Calculated results with some random noise added

## GaN (gallium(III) nitride), C–C defect pair (C_N–C_Ga)
approximate HSE06 results
E_b for (C_Ga-C_N)× formed from C_Ga• + C_N′ (> 0 is attractive): 1.28 eV

## alpha-quartz silicon dioxide (P3₂21), Cu–Ga defect pair (Cuᵢ–Ga_Si)
approximate HSE06 results
E_b for (Ga_Si-Cuᵢ)× formed from Ga_Si′ + Cuᵢ• (> 0 is attractive): 1.3 eV

## antiferrodistortive STO, vacancy–Nb defect pair (Vac_Sr–Nb_Ti)
approximate HSE06 results
remark: sensitive to the host's soft mode; the perfect host can distort, which the reference lacks
E_b for (Nb_Ti-Vac_Sr)′ formed from Nb_Ti• + Vac_Sr′′ (> 0 is attractive): 0.24 eV

## Ge (germanium), Sb–vacancy pair (Vac_Ge–Sb_Ge)
approximate HSE06 results
E_b for (Sb_Ge-Vac_Ge)× formed from Sb_Ge• + Vac_Ge′ (> 0 is attractive): 1.02 eV

## monoclinic gallium(III) oxide, vacancy–Li defect pair (Vac_O–Li_Ga)
approximate HSE06 results
E_b for (Li_Ga-Vac_O)× formed from Li_Ga′′ + Vac_O•• (> 0 is attractive): 2.63 eV

## zincblende SiGe, O–Sn defect pair (Oᵢ–Sn_Ge), ordered mixed crystal
approximate HSE06 results
remark: Sn_Ge–O_i(0) can rearrange into a lower defect; Sn_Ge(0) can rearrange into a lower defect
E_b for neutral defects (> 0 is attractive): -0.27 eV

## argutite (germania), vacancy–F defect pair (Vac_Ge–F_O)
approximate HSE06 results
remark: F_O–v_Ge can rearrange into a lower defect; v_Ge(-4) may not be converged; v_Ge can rearrange into a lower defect
E_b for n-type limit, E_F = E_c (> 0 is attractive): 2.69 eV

## Si (silicon), Co–Zn defect pair (Coᵢ–Zn_Si)
approximate HSE06 results
E_b for neutral defects (> 0 is attractive): 1.94 eV

## m-zirconium dioxide, N–Cl defect pair (N_O–Cl_O)
approximate HSE06 results
remark: the host may rearrange around Cl_O–N_O(+2)
E_b for (Cl_O-N_O)•• formed from Cl_O• + N_O• (> 0 is attractive): 0.59 eV

## beta-silicon nitride (P6₃/m), C–C defect pair (C_Si–C_Si)
approximate HSE06 results
remark: C_Si–C_Si(-4) may not be converged
E_b for (C_Si-C_Si)′′′′ formed from C_Si′′ + C_Si′′ (> 0 is attractive): 1.65 eV

## ferroelectric orthorhombic hafnia, vacancy–F defect pair (Vac_Hf–F_O)
approximate HSE06 results
remark: F_O–v_Hf can rearrange into a lower defect; v_Hf(-4) may not be converged; v_Hf can rearrange into a lower defect
E_b for (F_O-Vac_Hf)′′′ formed from F_O• + Vac_Hf′′′′ (> 0 is attractive): 1.65 eV

## 4H-silicon carbide, N–Mg defect pair (N_C–Mg_Si)
approximate HSE06 results
E_b for n-type limit, E_F = E_c (> 0 is attractive): 2.03 eV

## corundum (aluminum oxide), vacancy–Ga defect pair (Vac_Al–Ga_Al)
approximate HSE06 results
remark: Ga_Al–v_Al can rearrange into a lower defect; v_Al can rearrange into a lower defect
E_b for (Ga_Al-Vac_Al)′ formed from Ga_Al× + Vac_Al′ (> 0 is attractive): 0.1 eV

## cubic calcium fluoride, H–La defect pair (Hᵢ–La_Ca)
approximate HSE06 results
E_b for (La_Ca-Hᵢ)× formed from La_Ca• + Hᵢ′ (> 0 is attractive): 1.13 eV

## AlN (aluminum nitride), Y–O defect pair (Y_Al–O_N)
approximate HSE06 results
E_b for E_F = E_v + E_g/2 (> 0 is attractive): 0.48 eV

## ZrSiO4 (I41/amd), N on O's site next to Y on Zr's site
approximate HSE06 results
E_b for (N_O-Y_Zr)′′ formed from N_O′ + Y_Zr′ (> 0 is attractive): -0.51 eV

## GaAs (gallium(III) arsenide), N–As defect pair (N_As–As_Ga)
approximate HSE06 results
E_b for (As_Ga-N_As)× formed from As_Ga× + N_As× (> 0 is attractive): 1.08 eV

## sinoite (disilicon dinitride oxide), O–N defect pair (O_N–N_O)
approximate HSE06 results
E_b for neutral defects (> 0 is attractive): 3.41 eV

## InGaZnO₄ (IGZO) (P2/m), vacancy–Ga defect pair (Vac_O–Ga_Zn), ordered mixed crystal
approximate HSE06 results
E_b for E_F = E_v + E_g/2 (> 0 is attractive): -0.78 eV

## HfZrO₄ (HZO) (Pc), N–F defect pair (N_O–F_O), ordered mixed crystal
approximate HSE06 results
remark: the host may rearrange around F_O–N_O(+6); F_O–N_O(+6) may not be converged; the host may rearrange around N_O(+7); N_O(+7) may not be converged
E_b for Fermi level at the host's own trapped hole's level (> 0 is attractive): -1.21 eV

## zinc-blende GaSb (F-43m), Ga on Sb's site next to Ga on Sb's site
approximate HSE06 results
remark: Ga_Sb(-1) may not be converged
E_b for (Ga_Sb-Ga_Sb)′′′ formed from Ga_Sb′′ + Ga_Sb′ (> 0 is attractive): -0.08 eV

## rhombohedral LAO, Sr–N defect pair (Sr_La–N_O)
approximate HSE06 results
E_b for neutral defects (> 0 is attractive): 1.15 eV

## CdTe (cadmium telluride), In–Cl defect pair (In_Cd–Cl_Te)
approximate HSE06 results
E_b for neutral defects (> 0 is attractive): 0.21 eV

## bromellite (beryllia), F–F defect pair (F_O–F_O)
approximate HSE06 results
remark: F_O–F_O(-3) may not be converged
E_b for (F_O-F_O)′′′ formed from F_O′′ + F_O′ (> 0 is attractive): 1.38 eV